Estimates from a network trained on simulations for materials that may not exist (not first-principles results).

We ran ML-r2SCAN meta-GGA on Cs$_3$Zr$_6$Sc$_4$In$_2$N$_{15}$ (P$\bar{1}$) and found that its hole mass is 1.11 m_e. We ran ML-r2SCAN meta-GGA on CsAgO$_2$ (Cmcm) and found that its hole mass is 2.97 m_e.